Estimates for ideal, clean interfaces

surrogate r²SCAN+rVV10 gives the YVO₄(110)–Ga(010) interface (remark: this method failed a lab check: a work of adhesion's change between two substrates) a work of separation of 0.61 J/m².
surrogate r²SCAN+rVV10 gives bcc K(100)/orthorhombic Co₂Si(001) a work of separation of 1.06 J/m².
surrogate r²SCAN+rVV10 gives cubic ThN(100)/tetragonal Pd₄Se(110) a work of separation of 3.59 J/m².
surrogate r²SCAN+rVV10 gives the IrSi(011)–La(111) interface (remark: this method has passed no lab check, and failed one on pairs that react) a work of separation of 3.44 J/m².